crystal; symmetry; system; functional; remark; result
Ba2MgTi2O7; P-421m, tetragonal; point defect Dy(Ba); ML-r2SCAN with HSE06 band edges; "further charges may be stable; 4f levels left out"; ε(0/-) − E_v 5.26 eV
Y6Al18Si12Pd2Pt; P3; -; ML-r2SCAN; -; formation enthalpy -0.50 eV atom⁻¹
MnCoNi5Pt6; P4/mmm, tetragonal; -; ML-r2SCAN; -; predicted band gap 0.00 eV
Zn2In2N3; P-3m1; (01-11) surface; ML-RPBE; -; DFT (RPBE) adsorption energy for H* -0.81 eV
Rh3Bi12Cl2; Fddd, orthorhombic; -; ML-r2SCAN+rVV10; without LO-TO splitting; highest-frequency Γ mode without LO–TO splitting 210 cm⁻¹
TaNb2Si2; P4/mbm; (201) surface; ML-r2SCAN; -; vacuum work function 4.47 eV
Ba8ZnN2(112) surface; C2/m, monoclinic; -; ML-r2SCAN+rVV10; -; E_surf 0.31 J/m²
ScBO3(01-12) surface; R-3c, rhombohedral; from the bulk band edges; ML-r2SCAN; -; ionisation energy 8.22 eV
ordered In0.25Ga0.75N; Cm, monoclinic; point defect S(N); ML-HSE06; further charges may be stable; ε(+/0) − E_v 2.15 eV
Ti3NTe3(30-31) surface; P63/m, hexagonal; -; ML-RPBE; -; DFT (RPBE) adsorption energy for O* -1.49 eV
MgSeO4(11-1) surface; C2/c, monoclinic; from the bulk band edges; ML-HSE06; -; ionisation energy 9.55 eV
BaEu2Mn2O7; Cm, monoclinic; -; ML-HSE06; -; predicted band gap 0.00 eV
Rb2OsO4; P-62m, hexagonal; -; ML-r2SCANh; -; optical dielectric constant 2.83
Ba3V2S8; R-3m, rhombohedral; -; ML-r2SCAN+rVV10; -; bulk modulus 44.4 GPa
La2Ni3Ga5; Ibam, orthorhombic; -; ML-r2SCAN; -; unscreened plasma frequency 2.84 eV
Sr3FeSbO7(112) surface; I4mm, tetragonal; -; ML-r2SCAN+U; -; E_surf 1.15 J/m²